None of the values below was calculated or measured; each is a machine-learned estimate of what the named method would yield. Some random noise has been added.

If ML-estimated r²SCAN is used for the F interstitial sitting between the ZrGe₂ film and the SiGe(001) surface (remark: an idealized interface), the resulting bulk-to-interface transfer energy (dopant energy at the best interface site minus that in the semiconductor) is -0.98 eV.
The ML-estimated HSE06 data give the E_bind (neutral defects, isolated defects minus complex) for Mg on Ge's site next to Na on Ge's site in zinc-blende SiGe (F-43m, an ordered alloy) as 0.73 eV.
Modelling the dopant-decorated vacancy Mg3V in Si after capturing one Nb atom in an interstitial position (remark: all defects neutral) with ML-estimated HSE06, one finds that the incremental interstitial binding energy is about 1.8 eV.
For one Co atom in an interstitial position at the buried interface of LaNi₃-covered Si(111) (remark: an idealized interface), ML-estimated r²SCAN gives the best-site segregation energy (interface minus semiconductor interior) as -1.71 eV.
The binding energy (positive if they attract) (between neutral defects) obtained with ML-estimated HSE06 for a vacancy–phosphorus defect pair (VO–PO) in ordered Hf0.5Zr0.5O2 (Pc, compositionally ordered alloy) is 3.1 eV.
Going by ML-estimated r²SCAN, the separation energy per unit area (after relaxation, impurity kept on the side that minimizes the energy) for the interface between Al(001) and Ti-terminated aluminium diboride-type TiB₂(0001) containing an amount of Al equivalent to 3/4 ML (remark: not checked against measurements) should be 2.13 J m-2.
For the complex formed by nickel incorporated on the hafnium sublattice and bismuth incorporated on the oxygen sublattice (Ni_Hf–Bi_O) in monoclinic HfO₂, ML-estimated HSE06 gives the binding energy of the complex for neutral defects (positive if bound) as 5.5 eV.
Density functional theory with ML-estimated HSE06 puts the pairing energy (positive = bound) for neutral pair from neutral constituents for substitutional N next to Ag at an interstitial site (N_Si–Agᵢ) in diamond cubic Si (Fd3̄m) at 1.14 eV.
In ML-estimated r2SCAN+rVV10, the work of separation (relaxed, with the impurity staying on whichever surface gives the lower energy) associated with the Mg(0001)/FeB-type TiB(210) interface with 8.9e14 atoms/cm² of F (remark: this method has passed no lab check, and failed one on pairs that react) is 1.3 J m-2.
We report the ML-estimated HSE06 pairing energy for neutral defects (> 0 is attractive) for the tin-nickel pair (Sn(Zr)–Ni(i)) in zircon (O4SiZr) as about 1.0 eV.
According to ML-estimated HSE06, the stepwise interstitial binding energy for Zr at an interstitial site bound to a single Bi2V defect in diamond cubic Si (Fd-3m) (remark: all defects neutral) equals 2.0 eV.
The ML-estimated r²SCAN interface segregation energy (lowest-energy interface site minus semiconductor bulk site) for Bi at a site normally held by Si at the buried interface of amorphous TiO₂-covered Si(001) (remark: an idealized interface; a learned potential made the glass) is -0.6 eV.
For Ga on Y's site next to H on O's site in cubic Y2O3 (Ia-3), we find the ML-estimated HSE06 association energy for neutral defects (energy cost of separating the pair) to be about 1.07 eV.
If ML-estimated HSE06 is used for the lithium–iron complex (Li_i–Fe_i) in diamond cubic elemental silicon (#227), the resulting binding energy (positive if they attract) (between neutral defects) is about 0.67 eV.
In ML-estimated r²SCAN, the relaxed work of separation (impurity left on the energetically preferred surface) associated with Cu(111) on rock salt-type HfN(001) with 2.9 atoms/nm² of S trapped beneath the film (remark: not checked against measurements) is 1.2 J m-2.
We report the ML-estimated r2SCAN+rVV10 relaxed separation work for a film of W(110) on rutile-type IrO₂(100) with a sheet density of 1.4e15 S atoms per cm² at the interface (remark: this method has passed no lab check, and failed one on pairs that react) as 1.0 J m-2.
For substitutional Sb on the Si site at the interface of SiGe(110) with an overlayer of Na (bcc) (remark: an idealized interface), the ML-estimated r²SCAN segregation energy (negative when the best interface site is more stable than a site inside the semiconductor) is -1.9 eV.
